Surrogate-model predictions

cubic K2SiF6(111)/rhombohedral Ba3As2O8(0001) junction; ML-estimated r²SCAN+rVV10; ideal work of separation 0.65 J m⁻²
face-centered cubic Au(100)/tetragonal Co2B(211) junction; ML-estimated r²SCAN+rVV10; ideal work of separation 3.25 J m⁻²
NaCl-type TbN(100)/t-ZrO2(001) junction; ML-estimated r²SCAN+rVV10; ideal work of separation 1.72 J m⁻²
cubic ZnS(111)B/orthorhombic Ag3PSe4(010) junction; ML-estimated r²SCAN+rVV10; ideal work of separation 0.57 J m⁻²
P-4m2 Ga2AsP(112) [zincblende (110)] on Pa-3 FeS2(100); ML-estimated r²SCAN+rVV10; ideal work of separation 0.88 J m⁻²
orthorhombic Cu2SnTe3(010)/cubic PbSe(111) junction; ML-estimated r²SCAN+rVV10 (remark: this method failed a lab check: work of separation); ideal work of separation 0.27 J m⁻²
wurtz-stannite AgCd2GaS4(010)/rhombohedral Ba2NF(01-12) junction; ML-estimated r²SCAN+rVV10; ideal work of separation 0.65 J m⁻²
Fm-3m Au(111) on P6/mmm AlB2(10-12); ML-estimated r²SCAN+rVV10; ideal work of separation 2.47 J m⁻²
bcc Cs(110)/tetragonal ZrAl3(101) junction; ML-estimated r²SCAN+rVV10; ideal work of separation 0.78 J m⁻²
hexagonal HfB2(0001)/C49 ZrSi2(010) junction; ML-estimated r²SCAN+rVV10; ideal work of separation 5.54 J m⁻²
Ga(010) on Mg-ended MgB2(0001) (aluminium diboride structure); ML-estimated r²SCAN+rVV10 (remark: this method has passed no lab check, and failed one on pairs that react); ideal work of separation 2.09 J m⁻²
tetragonal Ti2N(210)/hexagonal YCuO2(11-20) junction; ML-estimated r²SCAN+rVV10 (remark: this method failed a lab check: work of separation); ideal work of separation 2.18 J m⁻²
I4/mcm Mo5Si3(110) on Fm-3m Ar(111); ML-estimated r²SCAN+rVV10 (remark: this method failed a lab check: work of separation); ideal work of separation 0.21 J m⁻²
tetragonal FePt(001)/tetragonal BaTiO3(110) junction; ML-estimated r²SCAN+rVV10 (remark: this method failed a lab check: work of separation); ideal work of separation 1.48 J m⁻²
cubic YIr2(110)/orthorhombic LaGaO3(100) junction; ML-estimated r²SCAN+rVV10 (remark: this method failed a lab check: work of separation); ideal work of separation 2.71 J m⁻²
P-3m1 SrMg2N2(0001) on P63mc CdSe(10-10); ML-estimated r²SCAN+rVV10; ideal work of separation 0.73 J m⁻²